# Machine-learning estimates for real and hypothetical materials

orthorhombic Ca<sub>2</sub>Cu<sub>2</sub>O<sub>5</sub> (Pna2<sub>1</sub>, no. 33) by ML-r2SCAN → universal anisotropy factor A<sub>U</sub> 1.01
tetragonal Ga<sub>2</sub>Ge<sub>3</sub>V<sub>3</sub> (I4cm, no. 108) by ML-r2SCAN → universal anisotropy factor A<sub>U</sub> 0.134
Mg3Pd2Ga3 (Cmcm) by ML-r2SCAN → universal anisotropy factor A<sub>U</sub> 0.99
trigonal Ca<sub>3</sub>P<sub>4</sub>Pd<sub>2</sub> (P-3m1, no. 164) by ML-r2SCAN → universal anisotropy factor A<sub>U</sub> 0.50
BaBi2IrO7 (P-4n2) by ML-r2SCAN → universal anisotropy factor A<sub>U</sub> 0.42
tetragonal Ag<sub>3</sub>In<sub>2</sub>Ni (P4/mmm, no. 123) by ML-r2SCAN → universal anisotropy factor A<sub>U</sub> 3.9
orthorhombic HgSc4Se3 (mercury scandium selenide) (Cmmm, #65) by ML-r2SCAN → universal anisotropy factor A<sub>U</sub> 1.19
orthorhombic caesium sulphate (Cs<sub>2</sub>SO<sub>4</sub>) (Pnma, no. 62) by ML-r2SCAN → universal anisotropy factor A<sub>U</sub> 0.242
monoclinic BC<sub>4</sub>La<sub>2</sub>PdZr (C2, no. 5) by ML-r2SCAN → universal anisotropy factor A<sub>U</sub> 0.86
tetragonal CdCuPd<sub>2</sub> (P4/mmm, no. 123) by ML-r2SCAN → universal anisotropy factor A<sub>U</sub> 2.24
hexagonal AlC<sub>2</sub>SeZr<sub>4</sub> (P-6m2, no. 187) by ML-r2SCAN → universal anisotropy factor A<sub>U</sub> 0.0247
Be3Hf2NbN6 (C2/m) by ML-r2SCAN → universal anisotropy factor A<sub>U</sub> 0.60